{"formula": "orthorhombic BaCoO2Cl", "sg": "Cmcm, #63", "xc": "ML-r2SCAN+U shifted to the HSE06 gap", "double refraction at long wavelengths": 0.21}
{"formula": "C10H6Br4Cl2HgPt2", "sg": "P-4b2", "xc": "ML-r2SCAN+rVV10 shifted to the HSE06 gap", "double refraction at long wavelengths": 0.16}
{"formula": "triclinic Zr7MoO16 (zirconium molybdenum oxide)", "sg": "P1, #1", "xc": "ML-r2SCAN shifted to the HSE06 gap", "double refraction at long wavelengths": 0.07}
{"formula": "tetragonal Sr2MgO2F2", "sg": "I4/mmm, #139", "xc": "ML-r2SCAN shifted to the HSE06 gap", "double refraction at long wavelengths": 0.03}
{"formula": "monoclinic HfSnIr2Sb2 (hafnium tin iridium antimonide)", "sg": "Pm, #6", "xc": "ML-r2SCAN shifted to the HSE06 gap", "double refraction at long wavelengths": 0.006}
{"formula": "orthorhombic La5AgTi2O7Se5", "sg": "Pnma, #62", "xc": "ML-r2SCAN shifted to the HSE06 gap", "double refraction at long wavelengths": 0.07}
{"formula": "monoclinic CaSr(CN2)Cl2", "sg": "Cm, #8", "xc": "ML-r2SCAN shifted to the HSE06 gap", "double refraction at long wavelengths": 0.23}
{"formula": "C14H13O3", "sg": "P-1", "xc": "ML-r2SCAN+rVV10 shifted to the HSE06 gap", "double refraction at long wavelengths": 0.5}